A fitted model's guesses for known or invented materials (not calculations):

crystal & space group & functional & reflectivity (450 nm) [%] \\
\hline
Y2Mg8Co6GeSb2 & P4mm & ML-r2SCAN meta-GGA & 48.1 \\
Rh$_{2}$Ga$_{9}$Ca$_{3}$ & Immm & ML-r2SCAN meta-GGA & 54.8 \\
SeMnGa$_{2}$ & P4/mmm & ML-r2SCAN meta-GGA & 52.5 \\
Ca2Rh4Sn3Sb & P-4m2 & ML-r2SCAN meta-GGA & 43.7 \\